Machine-learning estimates, not calculations

surrogate HSE06 hybrid DFT run on 4H-SiC (P6₃mc, No. 186), complex formed by a Sc atom occupying a Si lattice site and a Sn atom occupying a C lattice site finished: binding energy (energy released on pairing) for (Sc(Si)-Sn(C))′ from Sc(Si)′ + Sn(C)× = 0.02 eV
ML-estimated r2SCAN meta-GGA run on ordered zinc-blende SiGe (F4̄3m, No. 216), Ni diffusing interstitially, +1 charge state finished: migration barrier = 0.28 eV
ML-estimated HSE06 hybrid DFT run on bixbyite In₂O₃ (Ia3̄, No. 206), Ta diffusing interstitially, +4 charge state finished: migration barrier = 1.64 eV
ML-HSE06 hybrid DFT run on sapphire (Al₂O₃), complex formed by an In atom occupying an Al lattice site and Cu at an interstitial site (remark: shallow levels aren't counted) finished: (+3/+2) triple donor level above the valence band = 0.78 eV
ML-estimated HSE06 hybrid DFT run on cubic diamond (C), complex formed by N at a substitutional site and Te at a substitutional site (remark: shallow levels aren't counted) finished: (+1/0) donor level below the conduction band = 1.3 eV
ML-estimated HSE06 hybrid DFT run on zincite (ZnO), complex formed by a Ga atom occupying a Zn lattice site and Mn at an interstitial site finished: binding energy (energy released on pairing) for (Ga(Zn)-Mnᵢ)••• from Ga(Zn)• + Mnᵢ•• = -1.04 eV
estimated HSE06 hybrid DFT run on tetragonal SrTiO₃, complex formed by an As atom occupying a Ti lattice site and a Zr atom occupying a Sr lattice site finished: binding energy (energy released on pairing) for (As(Ti)-Zr(Sr))• from As(Ti)′ + Zr(Sr)•• = 0.19 eV
estimated HSE06 hybrid DFT run on zinc-blende BAs (F4̄3m, No. 216), B-vacancy-assisted migration of B-site Sb, -1 charge state finished: migration barrier = 3.96 eV
surrogate HSE06 hybrid DFT run on wurtzite GaN (P6₃mc, No. 186), complex formed by a Fe atom occupying a Ga lattice site and a Mn atom occupying a Ga lattice site finished: binding energy (energy released on pairing) for (Fe(Ga)-Mn(Ga))′ from Fe(Ga)× + Mn(Ga)′ = 0.22 eV
ML-predicted HSE06 hybrid DFT run on beta-Si3N4 (P63/m), Sc on Si's site next to interstitial Fe finished: binding energy (energy released on pairing) for neutral defects = 3.67 eV
estimated HSE06 hybrid DFT run on α-SnO, complex formed by Be at an interstitial site and N at an interstitial site finished: binding energy (energy released on pairing) for neutral defects = 2.04 eV
ML-estimated HSE06 hybrid DFT run on α-quartz GeO₂, complex formed by a Sr atom occupying a Ge lattice site and C at an interstitial site finished: binding energy (energy released on pairing) for (Sr(Ge)-Cᵢ)′′ from Sr(Ge)′′ + Cᵢ× = 1.12 eV
surrogate HSE06 hybrid DFT run on InGaZnO₄ (P2/m, No. 10), complex formed by a B atom occupying an In lattice site and a Mg atom occupying a Zn lattice site, ordered alloy structure finished: binding energy (energy released on pairing) for neutral defects = 0.12 eV
ML-predicted HSE06 hybrid DFT run on monoclinic Ga₂O₃, complex formed by C at an interstitial site and Li at an interstitial site (remark: shallow levels aren't counted) finished: (+3/+2) triple donor level above the valence band = 2.04 eV
surrogate HSE06 hybrid DFT run on B1 MgO, complex formed by a Ba atom occupying a Mg lattice site and a Be atom occupying a Mg lattice site (remark: shallow levels aren't counted) finished: (+2/+1) double donor level above the valence band = 0.18 eV
ML-estimated HSE06 hybrid DFT run on wurtzite AlN (P63mc), Cl on N's site next to Ge on Al's site finished: binding energy (energy released on pairing) for (Cl(N)-Ge(Al))• from Cl(N)•• + Ge(Al)′ = 2.28 eV
ML-predicted HSE06 hybrid DFT run on zinc-blende GaAs (F4̄3m, No. 216), complex formed by an Al atom occupying a Ga lattice site and a C atom occupying an As lattice site finished: binding energy (energy released on pairing) for neutral defects = 0.07 eV
ML-r2SCAN meta-GGA run on AlAs (F-43m), Ta migration by the interstitial mechanism, zinc-blende, charge +5 finished: migration barrier = 2.32 eV
ML-estimated HSE06 hybrid DFT run on baddeleyite (ZrO₂), complex formed by a Mg atom occupying a Zr lattice site and a Se atom occupying an O lattice site finished: binding energy (energy released on pairing) for Fermi energy at the conduction band edge = 0.71 eV
ML-r2SCAN meta-GGA run on bixbyite Y₂O₃ (Ia3̄, No. 206), Cl diffusing interstitially, +1 charge state finished: migration barrier = 1.58 eV
surrogate HSE06 hybrid DFT run on rutile SnO2 (P42/mnm), Mo on Sn's site next to Si on Sn's site finished: binding energy (energy released on pairing) for neutral defects = 0.11 eV
ML-r2SCAN meta-GGA run on bulk 2H-WSe₂ (P6₃/mmc, No. 194), Sn diffusing interstitially, +1 charge state finished: migration barrier = 1.37 eV
estimated HSE06 hybrid DFT run on baddeleyite-type HfO₂, complex formed by a C atom occupying an O lattice site and a Na atom occupying a Hf lattice site (remark: shallow levels aren't counted) finished: (-3/-5) transition level above the valence band = 4.23 eV
surrogate HSE06 hybrid DFT run on rutile (TiO₂), complex formed by a Be atom occupying a Ti lattice site and a Ga atom occupying a Ti lattice site (remark: shallow levels aren't counted) finished: (+1/0) donor level above the valence band = 0.44 eV